Values estimated by a neural network

We ran ML-r²SCAN on Cr1 Fe6 Mo1 (space group P4/mmm) and found that its free-carrier plasma frequency is 3.77 eV.
When B on Ge's site in MgAl3GeN5 (space group Cmc21) is calculated with an ML model of the study of a defect (r²SCAN, against HSE06's band edges, with one trapped carrier's self-interaction removed) (remark: further charges may be stable), the defect formation energy E_f (EF at midgap, most favorable chemical potentials) is 1.90 eV.
When Ca3 La1 Zn4(111) surface (space group P4/mmm) is calculated with ML-r²SCAN, the workfunction is 3.01 eV.
When As1 Cu1 Ir1 O5 (space group P-1) is calculated with ML-r²SCAN, the effective mass of electrons is 3.4 mₑ.
When Br6 La1 Pb1 Rb1 (space group P-31c) is calculated with ML-HSE, the predicted band gap is 4.99 eV.
When Pb2TcO4 (space group P42/mbc) is calculated with ML-r²SCANh, the static dielectric constant is 16.8.
We ran ML-HSE on Sr3B2Sb4 (space group C2/c) and found that its predicted band gap is 0.86 eV.
We ran ML-r²SCAN on the interface between Sb3Pb and a-Al2O3 (remark: a learned potential made the glass) and found that its unrelaxed Wad is 0.24 J m⁻².
When Br2 Rh1 Sb1 (space group C2/m) is calculated with ML-HSE06+D3, the predicted band gap is 1.34 eV.
When ErAuSn (110) (F-43m) with a HfZrO4 (001) (P-1) [baddeleyite (001)] overlayer, lattice match 2 is calculated with ML-r²SCAN+rVV10 (remark: this method failed a lab check), the interfacial work of separation is 1.71 J m⁻².
We ran ML-r²SCAN on Au1 Ge1 Lu1(11-22) surface (space group P6_3mc) and found that its workfunction is 3.89 eV.
When an a-SrO0.86N0.1 gate dielectric on 3C-SiC is calculated with ML-r²SCAN with hybrid band edges (remark: a learned potential made the glass; this method failed a lab check), the CBO (Sr1O0.86N0.1 relative to 3C-SiC) is 0.95 eV.
We ran ML-r²SCAN on BaPdZrS3 (space group P21/m) and found that its free-carrier plasma frequency is 0.56 eV.
We ran an ML model of the study of a defect (r²SCAN, against HSE06's band edges, with one trapped carrier's self-interaction removed) on the point defect Sm(Ba) in Ba1 Se1 (space group P6_3/mmc) (remark: further charges may be stable) and found that its defect formation energy E_f (EF at midgap, most favorable chemical potentials) is -0.56 eV.
When Ge on Be's site in BeGeP2 (space group I-42d) is calculated with ML-DD-RSH-CAM (remark: further charges may be stable), the charge-state transition level (0/+) referenced to the VBM is 1.64 eV.
We ran ML-r²SCAN+rVV10 with HSE06 band edges on Rb2Te (110) (Fm-3m) with a Si3Ge (112) (P-4m2) [diamond structure (110)] overlayer and found that its valence band lineup (Si3Ge measured from Rb2Te) is 1.47 eV.
When non-crystalline Ge50In12Se38 is calculated with ML-r²SCAN+rVV10 (remark: a learned potential made the glass), the Young's modulus (Y) is 45.3 GPa.
We ran ML-r²SCAN on non-crystalline Al2O3/Y2O3-doped HfO2 (17.8 mol% Al2O3 and 4.9 mol% Y2O3) (remark: a learned potential made the glass) and found that its dielectric constant κ (static) is 16.4.
We ran ML-r²SCAN+D4 on Cd5Te4Se (space group P3m1) (temperature: 300) and found that its mean κ_lat at 300 K with no phonon–isotope scattering (r2SCAN phonon BTE) is 3.03 W/m-K.
We ran ML-r²SCAN on La3B4 (space group C2/c) (remark: without LO-TO splitting) and found that its maximum zone-center phonon frequency (no LO-TO splitting) is 1065 cm^-1.
When ML h-BN in contact with NiTe2 is calculated with ML-r²SCAN+rVV10, the work per unit area to rigidly separate the interface is 0.25 J m⁻².
We ran ML-r²SCAN+rVV10 with HSE06 band edges on P42/mnm MgF2(110) on P63/mmc MoTe2(0001) and found that its valence band lineup (MgF2 measured from MoTe2) is -6.27 eV.
We ran ML-HSE on S4 V1 Y1(100) surface (space group I4_1/amd) (from the bulk band edges) and found that its valence band maximum below the vacuum level is 7.17 eV.
When B1 Cr1 F12 K2 (space group P2_1) is calculated with ML-r²SCAN+U, the effective mass of electrons is 29 mₑ.
When CuGaSe2 (101) (I-42d) with a HgCdO2 (100) (C2/m) overlayer is calculated with ML-r²SCAN+rVV10 with HSE06 band edges, the valence band lineup (HgCdO2 measured from CuGaSe2) is -1.20 eV.
When O8 W2 Zr1(010) surface (space group P2/c) is calculated with ML-r²SCAN, the specific surface energy is 0.41 J m⁻².
When Al1 Sc1 Se7 Sr7 Te5 (space group Cmc2_1) is calculated with ML-r²SCAN+rVV10, the mh is 0.97 mₑ.
When Re2 S3 Se3 Y2 (space group P6_3mc) is calculated with ML-r²SCAN, the shear modulus G is 28.1 GPa.
When Ba1 Br12 Ca3 Sr2 (space group C2/m) is calculated with ML-r²SCAN+rVV10, the effective mass of electrons is 0.55 mₑ.
We ran ML-HSE on non-crystalline Ge33Sb13Te54 (remark: a learned potential made the glass) and found that its predicted band gap excluding tail states is 1.20 eV.
We ran ML-r²SCAN on the interface between Co3Ti and a-Al2O3 (remark: a learned potential made the glass; this method failed a lab check) and found that its effective metal work function is 4.19 eV.
When Cu3 F8 Na1 (space group P-1) is calculated with ML-r²SCAN, the free-carrier plasma frequency is 0.94 eV.